Crystal; Space group; System; Theory; Remark; Result
Co3RuCu2; P4mm; -; ML-r²SCAN; -; predicted energy band gap 0.00 eV
monoclinic AuSi7O16; C2; -; ML-r²SCAN; -; Tr(κL)/3 of the isotopically pure material at 300 K (BTE, r2SCAN functional) 2.86 W/mK
hexagonal Fe3Nb3ZrN4; P-62m; -; ML-r²SCAN; -; G 129 GPa
orthorhombic Cd2MgSe2S; Cmc21; substitutional Al on the Mg site, under the most favorable growth conditions for the defect; ML-r2SCAN+rVV10 with HSE06 band edges; further charges may be stable; formation energy ΔEf with the Fermi level at the center of the bandgap -0.61 eV
tetragonal HfSe4; P4/mcc; -; ML-HSE06 with spin-orbit coupling; -; predicted energy band gap 0.14 eV
Zr5Si3–Ge(110) interface; -; -; ML-r²SCAN; -; energy per unit interface area 0.36 J m-2
β-(AlxGa1−x)2O3 (x = 0.625)/β-Al1.25In0.5Ga0.25O3 heterostructure, pseudomorphic on β-Al0.5Ga1.5O3(001); -; -; an ML model of a dielectric-dependent hybrid with spin–orbit coupling; this method failed a lab check; conduction band step from β-Al1.25Ga0.75O3 to β-Al1.25In0.5Ga0.25O3 -0.73 eV
ScAl3(110)/AlP(100) interface; -; -; ML-r2SCAN+rVV10; this method failed a lab check; work of separation per unit area 2.15 J m-2
monoclinic GdSrLiS3; C2/m; (112) surface; ML-r²SCAN; -; valence band maximum below the vacuum level 5.14 eV
β-Al0.25In0.25Ga1.5O3/β-Al1.5In0.25Ga0.25O3 on β-Al0.25Ga1.75O3(001); -; -; an ML model of a dielectric-dependent hybrid with spin–orbit coupling; this method failed a lab check; valence band step from β-Al1.5In0.25Ga0.25O3 to β-Al0.25In0.25Ga1.5O3 0.32 eV
monoclinic CdZn4TiBa4O11; Cc; -; ML-r²SCAN; -; high-frequency dielectric constant ε∞ (r2SCAN) 4.03
orthorhombic In2Sr3P4; Pnnm; substitutional Li on the Sr site; ML-HSE06; further charges may be stable; (+1/0) charge transition level above the VBM 0.01 eV
GdPS; Pnma; (140) surface; ML-r2SCAN+rVV10; -; valence band maximum below the vacuum level 4.70 eV
orthorhombic Ir10V12MnTi; Immm; -; ML-r²SCAN; -; ħω_p 3.45 eV
tetragonal Al4Pd3GaLa2; P-4m2; -; ML-r²SCAN; -; ΔEf -0.82 eV per atom
orthorhombic Cr3La2O12; Fddd; evaluated at temperature T = 300 K; ML-r²SCAN; -; isotopically pure lattice thermal conductivity 1.45 W/mK
orthorhombic Be2PoTe; Pmc21; interstitial H; an ML model of the study of a defect (r2SCAN+rVV10, against HSE06's band edges); further charges may be stable; formation energy of the defect with the Fermi level at mid-gap, under growth conditions that favour it 1.16 eV
Mn3ZnFe6Ni6; Pmmn; -; ML-GGA-PBEsol; -; bulk resistivity at room temperature 10.7 μΩ·cm
monoclinic SnRaRb2F6; P21; -; ML-HSE06; -; predicted energy band gap 5.03 eV
orthorhombic PtCu2Mg; Pna21; -; ML-r²SCAN; -; predicted energy band gap 0.00 eV
Zn; Fm-3m; dilute Co solute; ML-r²SCAN; -; enthalpy of solution from the pure element 0.34 eV
trigonal yttrium(III) fluoride; P-3c1; substitutional Zr on the Y site; ML-r2SCAN with HSE06 band edges; further charges may be stable; (+1/0) charge transition level above the VBM 7.41 eV
InGaAs2 channel with an a-Ti0.9Al0.1O1.42N0.35 dielectric; -; -; ML-r2SCAN with hybrid band edges; "a learned potential made the glass; this method failed a lab check"; conduction band step from InGaAs2 to Ti0.9Al0.1O1.42N0.35 1.19 eV
amorphous Co49Sb36Al15 oxide; -; -; ML-r²SCAN; a learned potential made the glass; ε(0) 12.6
monoclinic C5H8Cl3MnNO; P21/c; -; ML-r²SCAN; without LO-TO splitting; top zone-centre optical mode 3465 1/cm
orthorhombic AlPtCa; Pnma; -; ML-r²SCAN; -; bulk modulus 91 GPa
Ru(0001)/LaScO3(001) (orthorhombic perovskite structure); -; -; ML-r2SCAN+rVV10; this method failed a lab check; interface separation energy 1.72 J m-2
tetragonal Be3Si3B2; P42/nmc; -; ML-r²SCAN; without LO-TO splitting; top zone-centre optical mode 799 1/cm
hexagonal Si3N4(11-20)/KCuO2(010) heterojunction; -; -; ML-r2SCAN+rVV10 with HSE06 band edges; -; valence band step from KCuO2 to Si3N4 0.50 eV
GdGe17Si6O47F; P1; -; ML-r²SCAN; -; high-frequency dielectric constant ε∞ (r2SCAN) 2.64
monoclinic calcium metaniobate; C2/c; Ca vacancy hopping, ion charge: 2, path: the easiest; ML-HSE06 on a learned potential's paths; -; diffusion barrier 1.59 eV
monoclinic Hf2Te3; C2/m; -; ML-PBEsol with spin–orbit coupling; -; bulk resistivity at room temperature 91 μΩ·cm